Every entry in this file is a machine-learned estimate of what the listed functional would return, not a calculated or measured result. Some random noise has been added.

With exchange and correlation described by surrogate r2SCAN+rVV10, the work of separation after relaxation for C-ended antiperovskite-type Ti3AlC(111) covered first with an amount of H equivalent to 0.29 ML and then with Ta(110) (remark: this method has passed no lab check, and failed one on pairs that react) is 4.8 J/m².
For reference, the surrogate HSE06 pair binding strength (energy by which the neutral pair lies below its separate neutral constituents) for a vacant Ga site adjacent to the Au_Ga substitutional defect in GaN is 0.83 eV.
With exchange and correlation described by surrogate r2SCAN, the segregation energy (final minus initial energy as the dopant leaves the semiconductor interior for the best interface site) for the amorphous CaO/Si(001) heterointerface hosting the P_Si substitutional defect (remark: an idealized interface; a learned potential made the glass) is about -0.3 eV.
At the surrogate HSE06 level, the neutral binding energy (referenced to the two isolated neutral defects, positive if pairing is favoured) for the 1NN complex of one Au atom in an interstitial position with an interstitial Fe atom in Cu2O (Pn-3m) is 2.13 eV.
For the interstitial detachment energy (cost of moving the added interstitial far from the cluster, all species neutral) for interstitial Sc trapped by the vacancy-centred Sn3V cluster in Si (Fd-3m), the surrogate HSE06 value is 1.9 eV.
What does surrogate HSE06 give for the pairwise binding energy of SnO containing interstitial O and C occupying one Sn site as nearest neighbours (remark: all defects neutral)? 1.4 eV.
For the relaxed adhesion energy (work per area to split the interface, minimized over which surface keeps the impurity) for the Sn(100)/β-YF3-type YF3(010) junction incorporating Mn at a coverage of 1.25 ML (remark: this method failed a lab check: a work of adhesion's change between two substrates), the surrogate r2SCAN+rVV10 value is 0.7 J/m².
For reference, the surrogate r2SCAN separation energy per unit area (after relaxation, impurity kept on the side that minimizes the energy) for the Cr(110)/Pd2Si(11-21) (Fe2P structure) stack with B at 0.81 monolayer coverage between the layers (remark: not checked against measurements) is 2.52 J/m2.
In this work, the separation energy per unit area (after relaxation, impurity kept on the side that minimizes the energy) for the Bi(0001)/MnP-type NiSi(210) interface with a sheet density of 2.1e14 O atoms per cm² (remark: this method has passed no lab check, and failed one on pairs that react) at the surrogate r2SCAN+rVV10 level is about 1.1 J/m².
